Surrogate-model predictions

monoclinic HfO₂, Ag-for-Hf substitution next to the F interstitial
functional: estimated DFT-HSE06
remark: shallow levels aren't counted
transition level (2-/4-) above E_v: 2.54 eV